These notes report only estimates from a machine-learned model of what the named methods would give, not calculations or measurements. Some random noise has been added.

[ML-DFT-HSE06] The pairing energy (positive if bound) for neutral pair from neutral constituents for a complex of a vanadium interstitial and a copper interstitial in cubic indium sesquioxide is about 0.64 eV.
The binding energy (positive if they attract) (between neutral defects) that ML-DFT-HSE06 assigns to N on O's site next to Sc on Si's site in ZrSiO4 (I41/amd) is 0.5 eV.
If ML-DFT-HSE06 is used for La on Sn's site next to interstitial F in alpha-SnO (P4/nmm), the resulting E_bind (positive means attraction) for neutral pair from neutral constituents is about 2.0 eV.
Next is the Cr(i)–Cl(i) pair in c-boron nitride, where ML-DFT-HSE06 puts the complex binding energy for neutral defects (> 0 is attractive) at 4.3 eV.
Within ML-DFT-HSE06, the complex binding energy (neutral pair from neutral constituents, energy cost of separating the pair) for the Bi–Hf complex (Bi_P–Hf_i) in zinc-blende GaP (F-43m) comes to about 0.3 eV.
Checked the ML-DFT-HSE06 neutral-pair binding energy (positive when the pair is more stable than its separate neutral parts) for a vacancy on the W sublattice in single-layer WS2 after capturing an adsorbed scandium atom and got 6.22 eV.
What does ML-DFT-HSE06 give for the binding energy (positive if they attract) (between neutral defects) of a complex of an arsenic substitutional on oxygen and an arsenic substitutional on oxygen (AsO–AsO) in hafnium zirconium oxide (HfZrO4) (Pc, #7, ordered alloy)? 1.53 eV.
Estimated binding energy (positive if they attract) (between neutral defects) for the Sb_Hf–B_i pair in hafnon (hafnium silicate) (ML-DFT-HSE06): 2.68 eV.
With exchange and correlation described by ML-DFT-HSE06, the pairing energy for neutral pair from neutral constituents (energy cost of separating the pair) for a gold substitutional on indium paired with an arsenic substitutional on oxygen in IGZO (InGaZnO4) (No. 10, an ordered alloy) is 0.7 eV.
The ML-DFT-HSE06 E$_b$ (neutral pair from neutral constituents, positive means attraction) for phosphorus incorporated on the tellurium sublattice complexed with ruthenium incorporated on the cadmium sublattice in zinc-blende cadmium(II) telluride is about 1.5 eV.
Method: ML-DFT-HSE06; property: pairing energy (isolated defects minus complex) for neutral pair from neutral constituents; structure: a scandium–hydrogen defect pair (Sc(Si)–H(C)) in 4H-carborundum (P6_3mc); value: 2.3 eV.
Note on a Cr–Sn defect pair (Cr_B–Sn_B) in boron nitride (BN) (F-43m): binding energy (positive if they attract) (between neutral defects) with ML-DFT-HSE06 is -0.2 eV.
For Cu in an interstitial position complexed with Mn in an interstitial position in wurtzite zinc monoxide (P6_3mc), the binding energy (isolated defects minus complex) for neutral pair from neutral constituents at the ML-DFT-HSE06 level of theory is 0.6 eV.
In ML-DFT-HSE06, the binding energy (positive if they attract) (between neutral defects) associated with the Br$_{O}$-Pd$_{i}$ complex in HfO$_{2}$ (Pca2$_{1}$) is about 0.2 eV.
